Estimated by a model fitted to DFT

According to ML-HSE06, the Na-N pair (Naᵢ–N(C)) in 3C-silicon carbide [F4̄3m, No. 216] has a binding energy (positive if they attract) (N_C(+1) + Na_i(+1) → N_C–Na_i(+2)) of -0.55 eV.
At the ML-estimated HSE06 level, the Na-Na pair (Naᵢ–Naᵢ) in diamond cubic silicon shows a binding energy (positive if they attract) (Fermi level at the valence band's top) of -0.36 eV.
At the surrogate HSE06 level, the Sn-N pair (Sn(Hf)–N(O)) in monoclinic hafnium oxide (remark: shallow levels aren't counted) shows a transition level above valence band (+3/+2) of 1.4 eV.
At the surrogate HSE06 level, the Cu-vacancy pair (Cuᵢ–Vac(O)) in α-quartz silica (remark: shallow levels aren't counted) shows a transition level above valence band (+3/+1) of 1.3 eV.
According to ML-HSE06, the Zr-Sn pair (Zr(Al)–Sn(Al)) in corundum (alumina) has a binding energy (positive if they attract) (Sn_Al(-1) + Zr_Al(-1) → Sn_Al–Zr_Al(-2)) of 1.04 eV.
At the estimated HSE06 level, the Ga-Na pair (Gaᵢ–Na(Ga)) in hexagonal gallium nitride shows a binding energy (positive if they attract) (Na_Ga(-2) + Ga_i(+3) → Na_Ga–Ga_i(+1)) of 4.83 eV.
According to estimated HSE06, the W-Ta pair (W(In)–Ta(Ga)) in InGaZnO₄ (IGZO) [P2/m, No. 10] (an ordered alloy) has a binding energy (positive if they attract) (between neutral defects) of -0.38 eV.
According to ML-r2SCAN, vacancy-assisted diffusion of substitutional As on S sites in ZnS (zinc sulfide) [F4̄3m, No. 216] (zinc-blende, q=+1) has a migration barrier of 1.95 eV.
At the surrogate HSE06 level, the vacancy-Ca pair (Vac(Ga)–Ca(Ga)) in beta-gallium oxide (remark: shallow levels aren't counted) shows a transition level below conduction band (+1/0) of 2.85 eV.
According to ML-HSE06, As on C's site next to interstitial Fe in C [Fd-3m] has a binding energy (positive if they attract) (As_C(+1) + Fe_i(0) → As_C–Fe_i(+1)) of 0.35 eV.
At the ML-HSE06 level, Al on B's site next to Mo on B's site in h-BN [P63/mmc] shows a binding energy (positive if they attract) (Al_B(0) + Mo_B(0) → Al_B–Mo_B(0)) of 0.53 eV.
At the ML-estimated HSE06 level, the N-K pair (N(O)–K(Ge)) in alpha-quartz germanium dioxide [P3₁21, No. 152] shows a binding energy (positive if they attract) (between neutral defects) of 3.25 eV.